Machine-learning estimates, not calculations

Cmcm VB(010) on Imm2 SrSi6N8(100)
functional: estimated r²SCAN+rVV10
remark: this method failed a lab check: work of separation
separation work: 3.11 J/m2

HoMg (100) (Pm3̄m)/SmRh (110) (Pm3̄m) interface
functional: estimated r²SCAN+rVV10
separation work: 2.66 J/m2